Machine-learning estimates for materials that may not exist:

Task: estimate the ML model of the study of a defect (r2SCAN+rVV10, against HSE06's band edges) result for a vanadium dopant on a zirconium site in ZrSnO₃ (#148) (remark: further charges may be stable).
Answer: defect formation energy at mid-gap under the most favorable growth conditions 0.06 eV

Q: What does ML-r2SCAN with HSE06 band edges give for Co on Sb's site in Hf3Zr2GaNi6Sb5 (P3) (in the growth that favours it most) (remark: further charges may be stable)?
A: The E_form (EF at midgap) is 3.01 eV.